Estimated by a model fitted to DFT

ML-estimated r²SCAN+rVV10 predicts that P63/mmc Ru(0001) deposited on P63/mmc BaNiO3(10-10) (remark: this method failed a lab check: work of separation) has a work of separation of 1.41 J/m². ML-estimated r²SCAN+rVV10 gives Fm-3m K2Se(110) on P-3m1 Er2O2Se(01-11) a work of separation of 0.45 J/m². ML-estimated r²SCAN+rVV10 gives a Zr(0001) coating on PbWO4(001) (remark: this method failed a lab check: a work of adhesion's change between two substrates) a work of separation of 2.49 J/m². ML-estimated r²SCAN+rVV10 predicts that Pnma Pd3B(001) deposited on Pm-3m HoTl(100) has a work of separation of 3.63 J/m². ML-estimated r²SCAN+rVV10 gives P63/mmc La(0001) deposited on Pnnm FeP2(010) (remark: this method failed a lab check: work of separation) a work of separation of 2.9 J/m². ML-estimated r²SCAN+rVV10 predicts that P4/mmm TiAl(101) deposited on P3121 GeO2(10-10) (remark: this method failed a lab check: work of separation) has a work of separation of 3.55 J/m². ML-estimated r²SCAN+rVV10 predicts that P4/nmm CaHCl(001) deposited on C2/c Bi2Se3O10(110) has a work of separation of 0.32 J/m². ML-estimated r²SCAN+rVV10 predicts that R-3m CuAlO2(01-12) deposited on Cmcm DyCl3(010) has a work of separation of 0.36 J/m². ML-estimated r²SCAN+rVV10 predicts that Fm-3m ThN(100) on I4/mcm Co2B(211) has a work of separation of 3.34 J/m². ML-estimated r²SCAN+rVV10 gives Fm-3m NbN(100) deposited on I4/mcm Fe2B(001) a work of separation of 2.92 J/m². ML-estimated r²SCAN+rVV10 predicts that I4/mcm Co2B(101) on Pnma NiSi(011) has a work of separation of 4.28 J/m². ML-estimated r²SCAN+rVV10 gives a Ga(010) coating on graphite-type C(0001) (remark: this method failed its lab check) a work of separation of 0.28 J/m². ML-estimated r²SCAN+rVV10 predicts that Pnma Sb2S3(101) on Fdd2 Au2O3(110) has a work of separation of 1.92 J/m². ML-estimated r²SCAN+rVV10 predicts that Fm-3m Pt(111) deposited on P63/mmc SrAgP(0001) (remark: this method failed a lab check: work of separation) has a work of separation of 2.91 J/m². ML-estimated r²SCAN+rVV10 predicts that P63/mmc Ti(0001) on Fm-3m Li2S(111) (remark: this method failed a lab check: work of separation) has a work of separation of 0.92 J/m². ML-estimated r²SCAN+rVV10 gives Fm-3m ZrB12(100) deposited on Im-3m Na(100) a work of separation of 1.5 J/m². ML-estimated r²SCAN+rVV10 gives Pnma CaH2(011) on P-3m1 Sm2O2Se(01-11) a work of separation of 0.97 J/m². ML-estimated r²SCAN+rVV10 predicts that Fm-3m Al(111) deposited on Pm-3m HfRu(110) has a work of separation of 3.38 J/m². ML-estimated r²SCAN+rVV10 gives Fm-3m HfC(100) deposited on P21/c LaVO4(011) (remark: this method failed a lab check: work of separation) a work of separation of 0.61 J/m². ML-estimated r²SCAN+rVV10 gives I4/mmm TiAl3(101) deposited on Cmcm FeAl6(111) a work of separation of 2.93 J/m². ML-estimated r²SCAN+rVV10 predicts that Fm-3m NiSi2(111) deposited on P63/mmc WSe2(0001) (remark: this method failed a lab check: work of separation) has a work of separation of 0.36 J/m². ML-estimated r²SCAN+rVV10 predicts that P4/mbm V3B2(110) on P63/m LaBr3(10-10) (remark: this method failed a lab check: work of separation) has a work of separation of 1.19 J/m². ML-estimated r²SCAN+rVV10 predicts that Pm-3m MgAu(111) on P21/m PbTi3O7(001) (remark: this method failed a lab check: work of separation) has a work of separation of 1.46 J/m². ML-estimated r²SCAN+rVV10 predicts that Pm-3m TmIn3(100) on P-6m2 MoP(10-10) has a work of separation of 2.56 J/m². ML-estimated r²SCAN+rVV10 gives I4/mcm Ta2Ni(110) deposited on C2/m SrBi2O4(100) (remark: this method failed a lab check: work of separation) a work of separation of 2.48 J/m². ML-estimated r²SCAN+rVV10 predicts that Pm-3m VRh3(100) deposited on Fm-3m InTe(111) has a work of separation of 2.63 J/m². ML-estimated r²SCAN+rVV10 predicts that Ti(0001) on MoN(10−11) (δ-MoN structure) (remark: this method has passed no lab check, and failed one on pairs that react) has a work of separation of 5.39 J/m². ML-estimated r²SCAN+rVV10 predicts that a Rh(001) coating on Ta-terminated ε-TaN-type TaN(0001) (remark: this method has passed no lab check, and failed one on pairs that react) has a work of separation of 6.75 J/m². ML-estimated r²SCAN+rVV10 gives F-43m BeS(110) deposited on Fm-3m Rb2PbCl6(111) a work of separation of 0.21 J/m². ML-estimated r²SCAN+rVV10 gives R-3m LiPb(10-11) on F-43m GaP(100) (remark: this method failed a lab check: work of separation) a work of separation of 1.43 J/m². ML-estimated r²SCAN+rVV10 gives Al(001) on SnO(001) (litharge structure) (remark: this method failed a lab check: a work of adhesion's change between two substrates) a work of separation of 0.55 J/m². ML-estimated r²SCAN+rVV10 predicts that a Zn(0001) coating on Zr-terminated Zr2SnC(0001) (remark: this method has passed no lab check, and failed one on pairs that react) has a work of separation of 3.04 J/m².